Values estimated by a neural network for materials that may not exist

Calculations on Fd-3m Ge(111) covered by Ia-3 Y2O3(110) with ML-r2SCAN+rVV10 with HSE06 band edges yield a valence offset (film less substrate) of -3.68 eV.

Calculations on Pnma Sr2Si(100) on Cmcm Ta3N5(001), fit 2 with ML-r2SCAN+rVV10 with HSE06 band edges yield a valence offset (film less substrate) of 1.82 eV.

With ML-r2SCAN+rVV10 with HSE06 band edges, we obtain for F-43m CdTe(110) on I-43d Bi4Ge3O12(100) a valence offset (film less substrate) of 2.09 eV.

Calculations on Ibam SiS2(010) on P63mc ZnO(10-10) with ML-r2SCAN+rVV10 with HSE06 band edges yield a valence offset (film less substrate) of -0.50 eV.